Throughout this document, values are a machine-learned model's estimates of what the named functional would produce, not calculations or measurements. Some random noise has been added.

For Ag on Zr's site next to interstitial vanadium in monoclinic ZrO2 (P21/c), the pair binding energy (neutral pair from neutral constituents, > 0 is attractive) expected from ML-predicted hybrid DFT (HSE06) is 6.9 eV.
Within ML-predicted hybrid DFT (HSE06), the binding energy (positive if they attract) (between neutral defects) for the Re-Y pair (Re_{Ga}–Y_{Zn}) in IGZO (P2/m, an ordered alloy) comes to about -0.1 eV.
Using ML-predicted hybrid DFT (HSE06), we find that the association energy (isolated defects minus complex) for neutral pair from neutral constituents for Y replacing Zr paired with Ga replacing Hf in ZrHfO4 (Pc, #7, an ordered alloy) is 0.3 eV.
The value we adopt for the ML-predicted DFT (r2SCAN) relaxed work of adhesion of the Zn(0001)/rutile-structured TiO2(110) boundary decorated with chromium at 10.5 atoms per nm² (remark: not checked against measurements) is about 1.8 J m-2.
System: Br on Si's site next to C on Ge's site in zinc-blende SiGe (F-43m, an ordered alloy); functional: ML-predicted hybrid DFT (HSE06); binding energy of the complex (energy released on pairing) for neutral defects: 1.3 eV.
Result for S on Si's site next to interstitial Zn in diamond cubic Si (Fd-3m), ML-predicted hybrid DFT (HSE06) level, binding energy (positive if they attract) (between neutral defects): about 2.2 eV.
If ML-predicted DFT (r2SCAN) is used for a substitutional carbon atom at the Si(110) face beneath a layer of Ir (remark: an idealized interface), the resulting segregation energy (negative when the best interface site is more stable than a site inside the semiconductor) is about -2.27 eV.
The short answer is that the ML-predicted DFT (r2SCAN) interface segregation energy for tellurium on the Si sublattice placed at the Ca-on-SiGe(110) interface (remark: an idealized interface) is -2.5 eV.
The separation energy per unit area (after relaxation, impurity kept on the side that minimizes the energy) obtained with ML-predicted r2SCAN+rVV10 for RuAl(110) deposited over a sheet density of 1.4e15 chromium atoms per cm² on RuB2(210) (remark: this method has passed no lab check, and failed one on pairs that react) is 4.4 J m-2.
In the ML-predicted DFT (r2SCAN) description of one sodium atom in an interstitial position at the boundary between Si(110) and a film of Ti3Ir (remark: an idealized interface), the dopant segregation energy is -0.78 eV.
We consider hydrogen at an interstitial site at the interface between Pd2B and Si(001) (remark: an idealized interface), for which the ML-predicted DFT (r2SCAN) solute segregation energy (energy with the dopant at its preferred interface site less that with it in the semiconductor) is -1.2 eV.
Modelling the Mo(110)-on-Sr-terminated SrZrO3(101) interface carrying fluorine at a coverage of 0.89 ML (remark: not checked against measurements) with ML-predicted DFT (r2SCAN), one finds that the relaxed film-substrate work of separation is about 0.7 J m-2.
In ML-predicted hybrid DFT (HSE06), the interstitial trapping energy associated with an extra tungsten atom between lattice sites attached to a cluster of two Mg substituted next to a vacancy in diamond cubic Si (Fd-3m, cubic) (remark: all defects neutral) is 3.3 eV.
The separation energy per unit area (after relaxation, impurity kept on the side that minimizes the energy) obtained with ML-predicted DFT (r2SCAN) for an interface holding a sheet density of 7.9e14 chlorine atoms per cm² between Nb(110) and polar orthorhombic hafnia-structured HfO2(210) (remark: not checked against measurements) is about 0.4 J m-2.
We consider an interstitial manganese atom sitting between the YSb film and the Si(111) surface (remark: an idealized interface), for which the ML-predicted DFT (r2SCAN) best-site segregation energy (interface minus semiconductor interior) is -1.7 eV.
